| crystal | symmetry | system | theory | remark | result |
|---|---|---|---|---|---|
| 2L-AsCl3 | - | - | ML-r2SCAN+rVV10 | this method failed a lab check | separation energy per unit area 0.168 J/m2 |
| a-Ga–Si–Sb–S (16 at.% Ga, 5 at.% Si, 68 at.% Sb and 11 at.% S) | - | - | an ML model of a learned potential | - | ρ 5.40 g/cm³ |
| Ba3Ir7Cu8 | Cmmm | (021) surface | ML-DFT-r2SCAN | - | specific surface energy 1.27 J/m2 |
| ordered Hg0.5Cd0.5Te | #84 | - | ML-r2SCAN+rVV10 | - | compression modulus 15.5 GPa |
| Ru2GaAl | Fm-3m | neutral Ga vacancy, Ga-rich | ML-r2SCAN+rVV10 | - | E_f 3.33 eV |
| Sc3Cu3C2 (scandium copper carbide) | #166 | - | ML-DFT-r2SCAN | - | shear modulus 57 GPa |
| Re3Zr/a-HfO2 interface, with 2 O/nm² at the interface | - | - | ML-DFT-r2SCAN | a learned potential made the glass; this method failed a lab check | gate electrode EWF 3.93 eV |
| Fm-3m CsF(100) on F-43m GaP(111)B | - | - | ML-r2SCAN+rVV10 with HSE06 band edges | - | valence band offset Ev(CsF) − Ev(GaP) -3.91 eV |